At the ML-r²SCAN+U level, Zn3O4F2 (P2_1/c) shows a hole mass of 2.70 m_e.

At the ML-r²SCANh level, Y4Re11Bi2AuC3O45 (P2_1) shows an energy of formation of -1.99 eV/atom.

At the ML-DD-RSH-CAM level, the Mg_Lu defect in lutetium gallium garnet (Ia-3d) (remark: further charges may be stable) shows a transition level above valence band (+1/0) of 1.03 eV.

According to ML-DFT-HSE06, the MoSiO5(10-1) surface (C2/c) (from the bulk band edges) has an ionization energy of 9.62 eV.

At the ML-r²SCAN+rVV10 level, CuCSeO3F3 (R-3) shows a mean electron mass of 2.19 m_e.

According to ML-DFT-r2SCAN, the V_Nb^0 defect in GaNb3Hg6 (P6_3/mcm) (Nb-rich limit) has a defect formation energy of 0.95 eV.

At the ML-DFT-r2SCAN level, Sc5NpN6 (C2/m) shows an energy of formation of -2.06 eV/atom.

At the ML-r²SCAN+rVV10 with HSE06 band edges level, ilmenite-type MgTiO3(0001) covered by In(101) shows an electron barrier of 1.50 eV.

At the ML-DFT-HSE06 level, the (0001) surface of MgZn4O8 (R-3m) (from the bulk band edges) shows an ionization energy of 6.35 eV.

According to ML-DFT-r2SCAN, the ordered Mg0.5Hg0.25Cd0.25O(102) surface (I-42m) has an ionization energy of 5.74 eV.

According to ML-DFT-HSE06, BaP2GaSeS3 (P1) has an electronic permittivity of 5.55.

According to ML-DFT-r2SCAN, Y2MgO4 (Pnma) has an estimated band gap of 4.37 eV.

According to ML-r²SCAN+rVV10, glassy PtB (atomic ratio Pt:B = 31:69, mass density 2.467 g cm⁻³) (remark: a learned potential made the glass) has a Young's modulus of 223 GPa.

At the ML-r²SCAN+rVV10 with HSE06 band edges level, TiO2(110) (rutile type) covered by Cu(111) shows an electron barrier of 0.49 eV.

According to ML-DFT-r2SCAN, C8F8 (I4_1/a) (remark: without LO-TO splitting) has a top optical phonon of 1679 cm-1.

According to ML-DFT-r2SCAN, amorphous Al53Bi47 oxide (remark: a learned potential made the glass) has a static dielectric constant of 16.4.

At the ML-r²SCAN+rVV10 level, the NbSe2/1L-WSe2 contact shows a unrelaxed work of separation of 0.32 J/m².

At the ML-r²SCAN+rVV10 with HSE06 band edges level, Pnma IrGe(001) on F-43m AlSb(110) (remark: this method failed a lab check) shows an electron barrier of 1.07 eV.

At the ML model of the study of a defect (r²SCAN, against HSE06's band edges) level, W on Ta's site in Nd2Ta5Bi4IO24 (P21) (remark: further charges may be stable) shows a defect's formation energy in mid-gap, under the growth that favours it of 0.39 eV.

At the ML-DFT-r2SCAN level, magnesium ultraphosphate (Cmce) shows an estimated band gap of 6.17 eV.

According to ML-r²SCAN+rVV10, Y8Cu2Ni3Pt3S12 (Pmmm) has a shear modulus of 45.2 GPa.

At the ML-DFT-r2SCAN level, Ba8LaZr6TaO24 (Pm-3m) shows a static permittivity of 64.3.

At the ML-DFT-HSE06 level, Tl2NbCl6 (I4/mmm) shows an electronic permittivity of 3.96.

At the ML-DFT-r2SCAN level, SrSc3Al4 (P4/mmm) shows a plasma frequency of 3.48 eV.

According to ML-r²SCAN+U, Y7Cu16WO32 (P1) has an energy of formation of -1.88 eV/atom.

At the ML-r²SCAN on a learned potential's paths level, F diffusion via vacancies in YbPd2F3 (P6/mmm) (path: the easiest) shows a migration barrier of 0.67 eV.

At the ML-DFT-r2SCAN level, the ZrV4B2(041) surface (Cmmm) shows a surface energy of 2.92 J/m2.

At the ML-DFT-r2SCAN level, crystalline MoZrN2 on amorphous Al2O3 with 2 O/nm² between them (remark: a learned potential made the glass; this method failed a lab check) shows an effective work function of 4.40 eV.

At the ML-DFT-r2SCAN level, a Ta3Sc gate electrode on a-HfSiO4 (remark: a learned potential made the glass) shows a unrelaxed work of separation of 2.84 J/m².

At the ML-DFT-HSE06 level, the Tl5Se2Cl(211) surface (I4/mcm) (from the bulk band edges) shows an ionization energy of 4.16 eV.

At the ML-DFT-r2SCAN level, amorphous Co58B40C2 (remark: a learned potential made the glass) shows a formation energy of -0.02 eV/atom.

According to ML-r²SCAN with HSE06's shift, amorphous Ge17Te29S19Se35 (remark: a learned potential made the glass; this method failed a lab check) has an estimated Tauc gap of 1.15 eV.